All results below come from a machine-learned surrogate that estimates what the named method would give; none is a calculation or measurement. Some random noise has been added.

Note that the ML-predicted HSE06 complex binding energy (isolated defects minus complex) for neutral defects for the S interstitial paired with As substituting for Ge in zinc-blende SiGe (F-43m, cubic, ordered alloy phase) is 0.4 eV.
Density functional theory with ML-predicted HSE06 puts the pairing energy (energy cost of separating the pair) for neutral pair from neutral constituents for Nb on Ti's site next to interstitial Pd in tetragonal SrTiO3 (I4/mcm) at 0.7 eV.
System: Bi occupying one Ge site at the boundary between Ge(111) and a film of Ca5Si3 (relaxed from COD 1525743) (remark: an idealized interface); functional: ML-predicted r2SCAN; segregation energy: -0.82 eV.
The entry for B on the Si sublattice at the interface between Au and Si(110) (remark: an idealized interface) records the ML-predicted r2SCAN segregation energy as 0.0 eV.
For a system consisting of the complex formed by Al in an interstitial position and Au in an interstitial position in cubic scandia (Ia-3), the ML-predicted HSE06 pairing energy for neutral pair from neutral constituents (positive = bound) is 3.5 eV.
According to ML-predicted HSE06, the binding energy (positive if they attract) (between neutral defects) for Be on Si's site next to N on Si's site in diamond cubic Si (Fd-3m) equals 2.0 eV.
In the case of Hf at a site normally held by W with the W monovacancy as its nearest neighbour in ML WSe2, the binding energy (drop in energy from two distant neutral defects to one neutral pair) from ML-predicted HSE06 is 0.3 eV.
The ML-predicted r2SCAN dopant segregation energy for substitutional Mg on the Ge site sitting between the W film and the Ge(111) surface (remark: an idealized interface) is -1.8 eV.
The ML-predicted r2SCAN+rVV10 number for the relaxed work of separation (impurity left on the energetically preferred surface) of an interface holding 9.5 atoms of N per square nanometre between Os(0001) and ZrO2-terminated BaZrO3(001) (cubic perovskite structure) (remark: this method failed a lab check: a work of adhesion's change between two substrates) is 0.9 J/m2.
For an overlayer of Al(111) on N-terminated Ti3AlN(001) (antiperovskite structure) with a sheet density of 1.2e15 C atoms per cm² at the buried interface (remark: not checked against measurements), the relaxed separation energy per unit area at the ML-predicted r2SCAN level of theory is 1.5 J/m2.
If you need the binding energy (positive if they attract) (between neutral defects) for a silicon–calcium defect pair (Si$_{\mathrm{Mo}}$–Ca$_{\mathrm{Mo}}$) in molybdenite (moly disulfide) (P6$_{3}$/mmc), ML-predicted HSE06 gives 0.57 eV.
